Estimated by a model fitted to DFT

At the surrogate HSE06 level, the first-neighbour pair formed by Mn occupying one Si site and the Mg_Si substitutional defect in β-Si3N4 shows a neutral complex dissociation energy of 1.71 eV.
At the estimated HSE06 level, a single Be atom replacing Ga and one Cd atom in place of a host Ga atom side by side in zinc-blende GaP (F-43m) shows a charge-conserving binding energy for Be_Ga(-1) + Cd_Ga(-1) → Be_Ga–Cd_Ga(-2) of -0.29 eV.
According to estimated HSE06, an extra Mn atom between lattice sites paired with the C_O substitutional defect at nearest-neighbour distance in HfZrO4 (Pc) (an ordered alloy) (remark: shallow levels aren't counted) has a E(0/-1) − E_VBM of 3.42 eV.
According to estimated HSE06, Lu_Hf + V_Hf complex [-5] in HfO2 (Pca21) (polar orthorhombic) has a hopping barrier for long-range diffusion of 2.96 eV.
According to ML-estimated HSE06, Al substituting for Zr paired with Li at a Zr site in m-ZrO2 has an equilibrium binding energy at the host's own trapped hole's level of 0.88 eV.
According to estimated HSE06, the Ni_Ga-Sc_Ga complex in zinc-blende GaSb has an energy lowering upon pairing, Ni_Ga(-1) + Sc_Ga(0) + h⁺ → Ni_Ga–Sc_Ga(0) of 0.01 eV.
According to surrogate r2SCAN, diffusing Bi interstitials carrying total charge +2 in SiC (3C) has a migration energy of 2.8 eV.
At the ML-predicted HSE06 level, the Ag_Ga-W_In pair in InGaZnO4 (P2/m) (an ordered alloy) shows a binding energy in the neutral charge state of 4.6 eV.
According to ML-estimated HSE06, the Mn_Ga-Zn_Ga complex in zinc-blende GaAs (remark: shallow levels aren't counted) has a distance of the 0/-1 level below the conduction band of 0.99 eV.
At the ML-HSE06 level, the P_O-Se_O pair in theta-Al2O3 (C2/m) shows a pair binding energy at total charge +3 of 1.79 eV.
At the ML-HSE06 level, Si on the Zn sublattice in the first coordination shell of interstitial Cu in wurtzite ZnO shows a binding energy, neutral complex from neutral partners of -0.54 eV.
At the ML-estimated HSE06 level, Ca substituting for Ga next to Mg on the Ga site in β-Ga2O3 shows a binding energy (Fermi level at mid-gap) of -0.47 eV.
According to ML-predicted r2SCAN, Ni interstitial, q = +2 in Si (diamond-cubic) has a long-range migration barrier of 0.65 eV.
At the ML-HSE06 level, Al occupying one C site immediately neighbouring the F interstitial in diamond shows an association energy for Al_C(-1) + F_i(-1) → Al_C–F_i(-2) of -0.97 eV.
At the estimated HSE06 level, Ge in place of one Be atom next to substitutional Si on the O sublattice in bromellite (BeO) (remark: shallow levels aren't counted) shows a transition level above valence band (+4/+2) of 1.56 eV.
At the ML-estimated HSE06 level, a nearest-neighbor pair of interstitial C and substitutional Zr on the Si sublattice in Si2N2O (Cmc21) shows a binding energy (Fermi level at mid-gap) of 0.71 eV.
At the ML-DFT-HSE06 level, the complex formed by a vanadium interstitial defect and a missing titanium atom in rutile TiO$_{2}$ (P4$_{2}$/mnm) (remark: shallow levels aren't counted) shows a (3+/2+) charge transition level above the VBM of 0.75 eV.
At the estimated hybrid DFT (HSE06) level, a substitutional Ge impurity at the In site adjacent to an interstitial vanadium atom in cubic indium phosphide (F-43m, no. 216) (remark: shallow levels aren't counted) shows a (2+/3+) thermodynamic transition level above the valence band edge of 0.34 eV.
At the ML-HSE06 level, germanium substituting for indium paired with a magnesium atom occupying an indium site in In0.5Ga0.5As, with In and Ga in alternate (001) planes (the real alloy is mostly random) shows a binding energy (positive if they attract) (Fermi level at mid-gap) of 0.25 eV.
At the surrogate HSE06 level, substitutional Sc on the Sn site directly beside substitutional C on the O site in rutile SnO2 shows a pair binding energy for a Fermi level at the conduction band's bottom of 0.36 eV.
At the ML-estimated HSE06 level, F in interstitial configuration in charge state +1 in tetragonal SrTiO3 shows an energy barrier for diffusion (excluding formation) of 2.33 eV.
According to ML-predicted HSE06, substitutional Mg on the Mo site with Si occupying one Mo site as its nearest neighbour in bulk 2H-MoS2 (remark: shallow levels aren't counted) has a transition level above valence band (0/-1) of 0.29 eV.
At the surrogate HSE06 level, the C_Cd-N_Te pair in zinc-blende CdTe (remark: shallow levels aren't counted) shows a ε(+1/-1) measured down from the conduction band edge of 0.39 eV.
According to ML-HSE06, the V_In defect directly beside a single Ca atom replacing In in c-In2O3 has a binding energy (positive if they attract) (Ca_In(-1) + v_In(+1) → Ca_In–v_In(0)) of 1.2 eV.
At the ML-predicted HSE06 level, a single F interstitial and a single Zn atom replacing W side by side in bulk 2H-WSe2 (remark: shallow levels aren't counted) shows a (-1/-2) level measured from the valence band maximum of 0.84 eV.
According to estimated HSE06, interstitial Li beside an Al atom occupying a Sn site in litharge-type SnO has an association energy for Al_Sn(0) + Li_i(+1) → Al_Sn–Li_i(+1) of 0.13 eV.
According to ML-estimated HSE06, the 1NN complex of one Br atom in place of a host As atom with an interstitial Mn atom in zinc-blende BAs has a neutral complex dissociation energy of 0.66 eV.
According to estimated HSE06, a complex of one C atom in an interstitial position and Cd on the Ga sublattice at nearest-neighbour separation in wurtzite GaN (P63mc) (remark: shallow levels aren't counted) has a location of ε(0/-1) above the valence band edge of 2.47 eV.
According to ML-estimated HSE06, the Mo-on-Zn substitution immediately neighbouring an interstitial N atom in sphalerite ZnTe has a pair binding energy for a Fermi level at mid-gap of 0.39 eV.
At the estimated HSE06 level, a complex of an extra, interstitial Cr atom and a N interstitial in w-AlN shows an energy gain upon Cr_i(0) + N_i(-1) → Cr_i–N_i(-1) of 1.53 eV.
According to estimated HSE06, a nearest-neighbor pair of a H atom at an interstitial site and Sr in place of one Mg atom in MgO (Fm-3m) has a binding energy (Fermi level at the valence band's top) of 0.01 eV.
At the ML-r2SCAN level, the +3 state of Cl(O) diffusing via V(O) in Sc2O3 (Ia-3) (bixbyite) shows an activation energy for migration of 1.83 eV.